Within an ML model of a dielectric-dependent hybrid with spin–orbit coupling, the junction between SrTi0.75Zr0.25O3 and KNbO3 grown on CaSnO3(001) (remark: this method failed a lab check) is found to have a conduction band offset (second layer relative to the first layer) of -0.73 eV.
BrInO4W in P4/mmm was studied in ML-r2SCAN, where its total (electronic + ionic) dielectric constant equals 7.7.